Surrogate-model predictions

- Ru₅Si₃(100) deposited on Au(111): surrogate r2SCAN+rVV10 ideal work of separation 3 J m-2
- P6/mmm YB2(11-20) on I4/mmm Y2BiO2(103): surrogate r2SCAN+rVV10 ideal work of separation 1.7 J m-2
- F-43m BeSe(110) on F-43m ScNiBi(110): surrogate r2SCAN+rVV10 ideal work of separation 0.7 J m-2
- PaIr₃(110) deposited on SnO₂(100): surrogate r2SCAN+rVV10 (remark: this method failed a lab check: work of separation) ideal work of separation 3 J m-2
- NbIr(101) deposited on Ag(110): surrogate r2SCAN+rVV10 ideal work of separation 2.5 J m-2
- hexagonal MoTe₂(0001) deposited on SrMg₂Sb₂(0001): surrogate r2SCAN+rVV10 ideal work of separation 0.4 J m-2
- C2/m BiS2(10-1) on Pnma YCuS2(100): surrogate r2SCAN+rVV10 ideal work of separation 1 J m-2
- CoO(100) deposited on BaBiO₃(111): surrogate r2SCAN+rVV10 ideal work of separation 1.2 J m-2
- Pnma CoB(210) on Pm-3m TbMg(110): surrogate r2SCAN+rVV10 ideal work of separation 3.2 J m-2
- Fm-3m YSe(100) on F-43m ZnSe(100): surrogate r2SCAN+rVV10 (remark: this method failed a lab check: work of separation) ideal work of separation 1 J m-2
- ScAlN₂(010) [wurtzite (10-10)] deposited on RbLaS₂(101̄1): surrogate r2SCAN+rVV10 ideal work of separation 1.1 J m-2
- HoTl(110) deposited on Ni₃Sn₄(100): surrogate r2SCAN+rVV10 ideal work of separation 2.7 J m-2